Machine-learning estimates, not calculations

| formula | method | remark | result |
|---|---|---|---|
| Pmn2₁ TaIrTe₄(001) on a P6₃/mmc WS₂(0001) substrate | ML-predicted r2SCAN+rVV10 | this method failed a lab check: work of separation | separation work 0.3 J/m² |
| Pm3̄m ZrRh₃(111) on a P3̄1m Ta₂N(101̄0) substrate | ML-predicted r2SCAN+rVV10 | - | separation work 4.6 J/m² |
| Mg(0001) on YVO4(100) (zircon structure) | ML-predicted r2SCAN+rVV10 | this method failed a lab check: a work of adhesion's change between two substrates | ideal work of separation (W_sep) 0.7 J/m² |
| Pm-3m PdCu3(110) on I4/mmm In(001) | ML-predicted r2SCAN+rVV10 | - | separation work 2.7 J/m² |